Approximate values from a learned model for possibly hypothetical materials (not calculations)

Task: estimate the ML-r2SCAN with HSE06 band edges result for Pt2Ga3 on β-Ga2O3(-201) (remark: this method failed a lab check).
Answer: Schottky barrier Φ_n 0.6 eV

Q: What does ML-r2SCAN with HSE06 band edges give for the 3C-SiC(100)/Y2Au interface (remark: this method failed a lab check)?
A: The Schottky barrier Φ_n is 0.4 eV.

Q: What does ML-r2SCAN with HSE06 band edges give for Pt5Ga3 on N-terminated diamond(001) (remark: this method failed a lab check)?
A: The Schottky barrier Φ_n is 3.3 eV.

Q: What does ML-r2SCAN with HSE06 band edges give for the ZnO(10-10)/Ni2Ga3 interface (remark: this method failed a lab check)?
A: The Schottky barrier Φ_n is 0.0 eV.

Q: What does ML-r2SCAN with HSE06 band edges give for the Si(100)/MnCoSi interface (remark: this method failed a lab check)?
A: The Schottky barrier Φ_n is 0.5 eV.

Q: What does ML-r2SCAN with HSE06 band edges give for ScAs on Ge(001) (remark: this method failed a lab check)?
A: The Schottky barrier Φ_n is 0.3 eV.

Task: estimate the ML-r2SCAN with HSE06 band edges result for the GaAs(100)/BePd interface (remark: this method failed a lab check).
Answer: Schottky barrier Φ_n 0.7 eV

Task: estimate the ML-r2SCAN with HSE06 band edges result for the ZnS(110)/TiS interface (remark: this method failed a lab check).
Answer: Schottky barrier Φ_n 1.3 eV

Q: What does ML-r2SCAN with HSE06 band edges give for V2C on H-terminated diamond(110) (remark: this method failed a lab check)?
A: The Schottky barrier Φ_n is 4.9 eV.

Q: What does ML-r2SCAN with HSE06 band edges give for AuCu on O-terminated diamond(111) (remark: this method failed a lab check)?
A: The Schottky barrier Φ_n is 3.8 eV.

Task: estimate the ML-r2SCAN with HSE06 band edges result for the AlGaN2(0001)/ScPd2Ga interface (remark: this method failed a lab check).
Answer: Schottky barrier Φ_n 1.8 eV

Task: estimate the ML-r2SCAN with HSE06 band edges result for the N-terminated diamond(100)/ErSi interface (remark: this method failed a lab check; 4f levels left out).
Answer: Schottky barrier Φ_n 3.4 eV